Machine-learning estimates, not calculations

Calculations on P-3m1 Ag2F(10-10) on Pm-3m Pd3Sn(100) with ML-predicted r²SCAN+rVV10 yield a W_sep of 2.12 J/m^2.
With ML-predicted r²SCAN+rVV10, we obtain for a film of Bi2Ir2O7(100) [Fd-3m] on YbIn(100) [Pm-3m] a W_sep of 3.14 J/m^2.
With ML-predicted r²SCAN+rVV10, we obtain for P4/mcc TaTe4(100) on Fdd2 TiP2S6(110) (remark: this method failed a lab check: work of separation) a W_sep of 0.29 J/m^2.
With ML-predicted r²SCAN+rVV10, we obtain for a film of K2PtCl6(100) [Fm-3m] on BaTiF6(01-12) [R-3m] a W_sep of 0.18 J/m^2.